Surrogate-model predictions

| Crystal | Theory | Work of separation [J/m²] |
|---|---|---|
| Ni3Si(100) on a NbP(001) substrate | ML-r2SCAN+rVV10 | 5.22 |